Within ML-DFT-r2SCAN, Nd6S3N2O3 (Cm) (for T = 300 K) is found to have a four phonon percent of heat carrying phonons scattering of 7.5. Ca6Ge3As7Pb (P1) (at 300 K) was studied in ML-r2SCAN+rVV10, where its four phonon percent of heat carrying phonons scattering equals 8.4.